These calculated values have been blurred a little, so none is exact

approximate HSE06 run on ferroelectric orthorhombic HfO2, Ta(Hf)–Y(Hf) finished: (+/0) level relative to the valence band maximum = 0.13 eV